Surrogate-model predictions

At the surrogate r²SCAN+rVV10 level, P63/mmc NiAs(10-10) on Fm-3m ThN(100) shows an ideal work of separation of 2.29 J m-2.